These calculated values have been blurred a little, so none is exact

## HfO2 (Pca21), Zr migration by the interstitial mechanism, polar orthorhombic, charge +2, unpaired electrons: 2
approximate r2SCAN meta-GGA results
remark: The search reached its limit of time before it had tried every likely hop, so a lower path is likelier than usual; r2SCAN's barrier changed by +0.51 eV from the smaller supercell to the larger, so it may not be converged in the cell's size; If the spin changes on the way, to 0 unpaired electrons, the barrier in r2SCAN could be as low as 2.00 eV; If the spin changes on the way, to 0 unpaired electrons, the barrier in HSE06 could be as low as 2.05 eV
migration barrier (within the (0 1 0) plane): 2.82 eV